(NH4)2HfP4O13 (P-1) was studied in ML-r²SCAN+rVV10, where its elastic constant C33 equals 63 GPa.

Within ML-r2SCAN, GaAl7Tm10Ge20 (P4/mbm) is found to have a volume of 19.7 Å³ per atom.

Ni14Ga7Hf14BaPoSb7 (Fdd2) (T/K = 300) was studied in ML-r2SCAN, where its lattice thermal diffusivity (D_lat) equals 2.13 mm²/s.

Rh4Ag3LiK8Br24 (P1) was studied in ML-r2SCAN, where its splitting of the top two valence bands equals 0.013 eV.

Within ML-r2SCAN, Re2SnO6 (P21/c) is found to have a ρλ product along the best axis of 65.2 ×10⁻¹⁶ Ω m².

Y4Na3AsSe6O21 (P213) was studied in ML-r²SCAN+rVV10 shifted to the HSE06 gap, where its linear absorption coefficient (direct transitions, 589 nm) equals 0.0 per μm.

AgLaSrSe2S (Cmcm) was studied in ML-r²SCAN+rVV10 and r²SCAN, where its conduction-band Fröhlich electron–phonon coupling constant equals 1.94.

Zn2Au3Sr (Cmcm) was studied in ML-r2SCAN, where its hyperbolic bandwidth equals 0.000 eV.

Within ML-r²SCAN with spin–orbit coupling, Ni4Ti2HfSb4 (I-42m) is found to have a r2SCAN band gap with spin-orbit coupling of 0.82 eV.

The (001) surface of YPSe2S2 (P-1) was studied in ML-r²SCAN+rVV10, where its predicted band gap at the surface equals 1.86 eV.

Within ML-r2SCAN, Ag2Ba2TeSF2 (P4mm) is found to have a max. thickness-mode k² of 0.09 %.

Within ML-r2SCAN, Hf4MnIn2Pd21 (C2) is found to have an elastic constant C11 of 251 GPa.